Estimates for ideal, clean interfaces

Pd(110) grown on InPO4(001) / ML-estimated r2SCAN+rVV10 (remark: this method failed a lab check: work of separation) / work of interfacial separation: 1.83 J/m²